# Predictions of a model fitted to DFT for known or invented materials

ML-r²SCAN+rVV10 predicts that amorphous C63Si23N14 at 2.857 g/cm³ (remark: a learned potential made the glass) has a formation energy per atom (E$_{form}$) of 0.19 eV atom⁻¹.

ML-r2SCAN gives Mg4Pd3Sn8 in P-4m2 a predicted E$_g$ of 0.00 eV.

ML-r2SCAN gives the (110) surface of YMoN in P4/nmm a WF of 3.30 eV.

ML-r2SCAN predicts that Sr4Ca2Zn14Ag8Au in P21/c has an unscreened plasma frequency of 3.85 eV.

ML-r²SCAN with HSE06 band edges gives Cl$_{O}$ in hexagonal yttrium indium oxide in P6$_3$cm, hexagonal (under the most favorable growth conditions for the defect) (remark: further charges may be stable) a formation energy with the Fermi level at midgap of 0.65 eV.

ML-HSE06 gives Ba$_{14}$Ti$_6$Cd$_7$H$_2$O$_{34}$ in R3m, rhombohedral a predicted E$_g$ of 4.08 eV.

ML-r²SCAN with HSE06 band edges predicts that O$_{Cu}$ in SrCu$_4$O$_3$ in Pbcn, orthorhombic (remark: further charges may be stable) has a (0/-) CTL above the VBM of 0.69 eV.

ML-r²SCAN+rVV10 with HSE06 band edges predicts that tetragonal CuAlTe$_2$(103) contacted by rhombohedral Bi$_3$Se$_4$(0001) (remark: this method failed a lab check) has an electron barrier height of 1.51 eV.